This document contains no calculations or measurements, only machine-learned estimates of what each named method would give. Some random noise has been added.

Modelling an extra F atom between lattice sites adjacent to an extra vanadium atom between lattice sites in zinc-blende ZnTe with ML-predicted HSE06, one finds that the pair binding strength (energy by which the neutral pair lies below its separate neutral constituents) is about 2.1 eV.
At the ML-predicted HSE06 level, the neutral-state binding energy for a complex of one B atom in place of a host Sc atom and Co substituting for Sc at nearest-neighbour separation in Sc2O3 is -0.19 eV.
For the defect-pair binding energy of the nearest-neighbour configuration of a single S atom replacing O and Te substituting for O in La2O3 (P-3m1) (remark: all defects neutral), ML-predicted HSE06 yields about -1.53 eV.
Based on ML-predicted HSE06, the binding energy (neutral pair relative to its separate neutral parts, positive if bound) for a single As atom replacing N and a single Cl atom replacing N side by side in bulk hexagonal BN is estimated at about 1.1 eV.
For the nearest-neighbour configuration of the Zn monovacancy and Ge on the Zn sublattice in zinc-blende ZnS (remark: all defects neutral), the pairwise binding energy expected from ML-predicted HSE06 is 4.9 eV.
The ML-predicted HSE06 association energy (energy released on pairing, with all species neutral) for a complex of Li at an interstitial site and one Hf atom in an interstitial position at nearest-neighbour separation in bixbyite Sc2O3 is -0.3 eV.
The neutral complex binding energy that ML-predicted HSE06 assigns to a pair of adjacent defects in HfO2 (Pca21) comprising one Bi atom in place of a host O atom and the Mo interstitial is 3.34 eV.
Within the ML-predicted HSE06 approximation, the neutral binding energy (referenced to the two isolated neutral defects, positive if pairing is favoured) for bulk hexagonal BN containing the H_N substitutional defect and an extra Au atom between lattice sites as nearest neighbours takes the value 4.5 eV.
The value we adopt for the ML-predicted HSE06 pairwise binding energy of the nearest-neighbour pair of the Cl_As substitutional defect and Si at a site normally held by As in BAs (remark: all defects neutral) is about 1.62 eV.
